Surrogate-model predictions for known or invented materials:

MoS2 monolayer/Cd(0001) was studied in ML-r2SCAN+rVV10, where its Wad (unrelaxed) equals 0.49 J/m^2. Within ML-r2SCAN+rVV10, the ZnAu2SnS4 (10-1) surface [No. 12] (from the bulk band edges) is found to have a valence band maximum below the vacuum level of 5.74 eV.